Source of all values: a machine-learned model estimating the named method's output, not calculations or measurements. Some random noise has been added.

Method: estimated HSE06; property: pairwise binding energy; structure: the Mn interstitial as a nearest neighbour of P on the O sublattice in TiO2 (P42/mnm) (remark: all defects neutral); value: 1.6 eV.
Using estimated HSE06, we find that the pairing energy (isolated neutral defects minus neutral pair, positive if bound) for one Ga atom in place of a host Mg atom in the first coordination shell of As at a site normally held by O in MgO (Fm-3m) is 5.3 eV.
The estimated r2SCAN prediction for the energy of segregation (dopant at the optimal interface site minus dopant in the semiconductor) of the B-on-Si substitution at the interface between Ni and SiGe(110) (remark: an idealized interface) is -0.4 eV.
Our estimated HSE06 estimate of the binding energy (energy released when two neutral defects form a neutral pair) for the nearest-neighbour configuration of N at a site normally held by Si and substitutional Br in Si is 3.0 eV.
In the estimated HSE06 description of Na at a site normally held by Ge and N on the Si sublattice on neighbouring sites in SiGe (F-43m), the neutral-state binding energy is 2.97 eV.
The table lists the estimated r2SCAN work of separation for a layer of Mo(110) on a substrate of ZrN(110) (rock salt structure) with 2.3 atoms of C per square nanometre sandwiched between them (remark: not checked against measurements) as about 2.93 J/m2.
If you need the relaxed work of separation (cost per unit area of detaching the film, with the impurity on the more favourable face) for Au(111) in contact with corundum-type Ga2O3(11-20) across an interface containing 1.4e15 atoms/cm² of N (remark: this method failed a lab check: a work of adhesion's change between two substrates), estimated r2SCAN+rVV10 gives about 0.5 J/m2.
Our estimated r2SCAN estimate of the interface segregation energy (referenced to the dopant inside the semiconductor, negative if the best interface site attracts it) for an extra Mn atom between lattice sites at an interface site in the Rh/Si(111) stack (remark: an idealized interface) is -3.28 eV.
Estimated HSE06 neutral binding energy (referenced to the two isolated neutral defects, positive if pairing is favoured) for a pair of adjacent defects in wurtzite BeO comprising the C-on-O substitution and Ga on the Be sublattice: 5.4 eV.
As for the Sb(0001)/Ta2Si(101) (CuAl2 structure) interface after the addition of 2.0 C atoms per square nanometre (remark: not checked against measurements), the relaxed interfacial work of separation with estimated r2SCAN comes out at 1.2 J/m2.
Q: What is the estimated r2SCAN bulk-to-interface transfer energy (dopant energy at the best interface site minus that in the semiconductor) for interstitial F at the interface of ZrSi on Ge(110) (remark: an idealized interface)? A: -1.7 eV.
Next is a defect pair in zircon, ZrSiO4 with Sr at a site normally held by Si next to the N-on-O substitution, where estimated HSE06 puts the neutral-pair binding energy at 1.8 eV.
